# ML estimates (not first-principles results)

[ML-HSE06] triclinic BaAsO3 (P-1): high-frequency dielectric constant = 2.99
[ML-r2SCAN] tetragonal Ni2MnGa (P4/mmm): intraband plasma frequency = 5.42 eV
[ML-r²SCAN+rVV10] non-crystalline Hf0.9B0.06Ti0.04O1.97 (remark: a learned potential made the glass): energy of formation ΔEf = -3.65 eV/atom
[ML-HSE06 with spin–orbit coupling] In0.1875Ga0.8125As0.25Sb0.75/Zn0.625Mg0.375Se0.75Te0.25 heterojunction on a (001) Zn0.625Cd0.375Se substrate (remark: this method failed a lab check): valence band offset Ev(In0.1875Ga0.8125As0.25Sb0.75) − Ev(Zn0.625Mg0.375Se0.75Te0.25) = 1.58 eV
[ML-r2SCAN] VSn2 deposited on Ga2AsP(110): specific interface energy γi = 0.86 J m⁻²
[ML-r²SCAN+U] triclinic SrCuO2(O2) (P-1): hole effective mass mp* = 4.5 m_e
[ML-r²SCAN+rVV10] rhombohedral MnAlTe2 (R-3m): bulk modulus = 44.6 GPa
[ML-r2SCAN] Ba3Fe2Ge4 (C2/m): estimated band gap = 0.00 eV
[ML-r2SCAN] orthorhombic RaSrAl5PO12 (Imm2): bulk modulus = 99 GPa
[ML-r²SCAN+rVV10] non-crystalline Si0.63La0.33B0.04OxNy (N/(N+O) = 0.36) (remark: a learned potential made the glass): dens. = 4.18 g/cm³
[ML-r2SCAN] cubic Ta (tantalum) (Im-3m), isolated Al solute atom: enthalpy of solution from the pure element = -0.41 eV
[ML-r²SCAN+rVV10] non-crystalline Hf5Te95 (remark: a learned potential made the glass): Young's modulus = 19.7 GPa